Machine-learning estimates, not calculations

When P4/mmm TiAlN2 (110) [rock salt (100)] on Fd-3m LaMg2 (110) is calculated with estimated r2SCAN+rVV10, the work per unit area to separate the interface into two free surfaces is 1.37 J m⁻².

We ran estimated r2SCAN+rVV10 on Fm-3m Ag (100) on Fm-3m RbCl (110) (remark: this method failed a lab check: work of separation) and found that its work per unit area to separate the interface into two free surfaces is 0.37 J m⁻².

When Immm V3B4(001) on I4/m Nb5Te4(110) is calculated with estimated r2SCAN+rVV10, the work per unit area to separate the interface into two free surfaces is 2.37 J m⁻².

We ran estimated r2SCAN+rVV10 on P4/nmm ZrSiSe (001) on I4mm BaSrTi2O6 (110) [perovskite (100)] (remark: this method failed a lab check: work of separation) and found that its work per unit area to separate the interface into two free surfaces is 0.53 J m⁻².

We ran estimated r2SCAN+rVV10 on Pm-3m LaZn (111) on I4/mmm In (101) and found that its work per unit area to separate the interface into two free surfaces is 1.98 J m⁻².

We ran estimated r2SCAN+rVV10 on I4/mcm CuAl2 (101) on P4/mbm V3B2 (110) and found that its work per unit area to separate the interface into two free surfaces is 4.04 J m⁻².

We ran estimated r2SCAN+rVV10 on Pm-3m ThRh3(111) on P63/mmc Na3P(10-10) (remark: this method failed a lab check: work of separation) and found that its work per unit area to separate the interface into two free surfaces is 1.43 J m⁻².

When Pm-3m SrTl (110) on Cmc2_1 BaMgF4 (010) is calculated with estimated r2SCAN+rVV10 (remark: this method failed a lab check: work of separation), the work per unit area to separate the interface into two free surfaces is 0.83 J m⁻².